non-crystalline Hf₀.₈₄Sc₀.₁₆O₁.₄N₀.₃₅ by ML-r2SCAN+rVV10 (remark: a learned potential made the glass) → tensile modulus 156 GPa
non-crystalline TaO₁.₄₉N₀.₆₇ by ML-r2SCAN+rVV10 (remark: a learned potential made the glass) → formation energy relative to the pure elements -2.5 eV per atom
rhombohedral CaZnPBr in No. 160 by ML-r2SCAN+rVV10 → G 19 GPa
orthorhombic ordered BeSe₀.₅S₀.₅ in No. 33 by ML-r²SCAN → orientation-averaged linear expansion coefficient α(300 K) 7 ppm/°C